Estimates, from a fitted model

For each compound: ML-estimated bandgap [eV]; ML-estimated total thermal conductivity [W/(m K)]; ML-estimated shear modulus [GPa]; ML-estimated enthalpy of formation from the elements [eV atom⁻¹]; ML-estimated Debye temperature θ_D [K]
InSb0.98N0.02 (F-43m) | 0.12 7.2 22 -0.13 202
Ca0.75Co0.25GeF6 | 5.1 1.94 21 -3.1 338
Zn3PN | 1.1 4.51 61 -0.23 397
Fe8Ag3Bi7Se3O21 | 1.5 1.24 36 -1.2 275
Al0.76In0.24As0.75Sb0.25 | 1.7 6.8 35 -0.43 315
Rb0.3Cs0.7DyZnS3 | 3.2 1.13 20 -1.8 223
CoBTeO6 | 2.3 9.0 71 -1.6 515
Lu0.86Y0.14PO4 | 8.5 6.8 68 -3.4 492
Cs2ErTiSCl7 | 2.0 0.492 9 -2.2 166
GdNiTeO | 0.9 3.97 32 -1.9 222
SrSe3 | 1.6 1.16 22 -1.1 215
Ag2CdS6Si2 | 2.8 0.57 18 -0.65 240
Al1.1Cu0.57S2.43 | 1.5 2.42 34 -1.0 377
Cd0.95Pd0.05SiO3 | 4.1 4.87 51 -2.4 464
Ca0.25Ba0.75O | 4.3 1.58 41 -2.9 322
CsNdSe2 | 2.9 1.60 21 -2.0 199
SiTeS | 2.3 3.43 9 -0.48 165
Cd3Ti2O5F4 (I4/mmm) | 3.7 1.85 43 -2.6 372
RuSi0.23Ge0.77 (P213, no. 198) | 0.17 5.1 80 -0.42 400
Cd2SnS4 | 2.2 1.44 19 -0.66 225
Na0.36Cu0.64In5S8 | 1.7 1.62 22 -0.74 250
HgSbSe2Br | 1.8 0.52 12 -0.37 141
RbLa0.2Nd0.8S2 (R-3m, no. 166) | 3.6 1.73 25 -2.1 252
Rb2SnBr5.8I0.2 | 2.6 0.54 6.4 -1.4 126